Estimates, from a fitted model

Columns: ML-estimated fusion temperature [K]; ML-estimated Debye characteristic temperature [K]; ML-estimated hardness [GPa]; ML-estimated modulus of elasticity [GPa]; ML-estimated heat of formation [eV/atom]
NdO4, 1265 350 3.7 86 -1.97
TmFeH12C14, 634 330 2.5 26.5 -0.01
YBS3, 1360 350 3.6 80 -1.46
Ta6I11, 1114 120 1.4 29.7 -0.47
SF, 189 150 0.74 10.0 -1.02
HoRe, 2150 210 3.3 114 -0.12
Er2GeIr3, 2298 270 9 198 -0.84
CsGeSN, 1008 190 2.5 37.3 -0.69